Task: estimate the ML-r2SCAN meta-GGA result for triclinic MnAl₂P₂H₉ (P1̄, #2) (remark: without LO-TO splitting).
Answer: top zone-centre optical mode 2344 1/cm

Q: What does ML-r2SCAN meta-GGA give for orthorhombic Li₅BiS₄ (Immm, #71) (remark: without LO-TO splitting)?
A: The top zone-centre optical mode is 395 1/cm.